Approximate values: calculated results with some random noise added.

The migration barrier (in all three dimensions) that approximate hybrid DFT (HSE06) assigns to diffusion of interstitial C in wurtzite beryllium oxide (charge state -2) is 1.68 eV.
For the work of separation of Fm-3m Co2MnSi(110) on Pnma Sb2Se3(100) (remark: this method failed a lab check: work of separation), approximate r²SCAN+rVV10 yields 1.52 J/m².
In approximate r²SCAN+rVV10 with HSE06 band edges, the conduction offset (film less substrate) associated with R3m InGaZnO4 (11-20) grown on R-3m Ca2AsI (0001) is about -0.35 eV.
The approximate hybrid DFT (HSE06) result for the partition energy (inside Al0.5Ga0.5As less inside GaAs) of interfacial As-site O in the Al0.5Ga0.5As/GaAs(001) heterostructure (1.56×10¹⁴ per cm²) is about -1.11 eV.
Estimated transition level above valence band (0/-2) for a Si–vacancy defect pair (SiSb–VSb) in gallium antimonide-I (remark: Si_Sb–v_Sb(-2) can rearrange into a lower defect; the host may rearrange around Si_Sb–v_Sb(-2); Si_Sb–v_Sb can rearrange into a lower defect) (approximate DFT (r2SCAN)): about 0.65 eV.
Entry for Cmcm YGe3(001) on Fm-3m SrF2(111) (remark: this method failed a lab check: a barrier's change between two metals on one substrate): approximate r²SCAN+rVV10 with HSE06 band edges electron barrier = 3.31 eV.
Based on approximate r²SCAN (VASP, relaxed, force limit: 0.01), the segregation energy from the bulk for the phosphorus dopant replacing silicon at site 3 of plane 1, next to 1 Ti, 1 Ge and 2 Si atoms, at the interface between Si0.5Ge0.5 and amorphous Ti0.50(Si,Ge)0.50 (sample 1) is estimated at -1.2 eV.
With the approximate r²SCAN+rVV10 with HSE06 band edges functional, the hole barrier for the I-4 Ni3P (110)/P-4m2 InGaSb2 (100) [zincblende (110)] interface (remark: this method failed a lab check: a barrier's change between two metals on one substrate) works out to 0.38 eV.
